Estimated by a model fitted to DFT

ML-r²SCAN+rVV10 gives the tetragonal WSi2(110)/NiAs-type RhTe(10-10) interface an interfacial work of separation of 1.93 J/m².

ML-r²SCAN+rVV10 gives the body-centered cubic W(111)/orthorhombic CdP2(100) interface (remark: this method failed a lab check: work of separation) an interfacial work of separation of 2.44 J/m².

ML-r²SCAN+rVV10 gives the monoclinic Ta2Se3(10-1)/SiO2(001) [I-42d] interface (remark: this method failed a lab check: work of separation) an interfacial work of separation of 0.86 J/m².

ML-r²SCAN+rVV10 gives the hexagonal Ti2AlC(0001)/orthorhombic YCuS2(001) interface (remark: this method failed a lab check: work of separation) an interfacial work of separation of 2.43 J/m².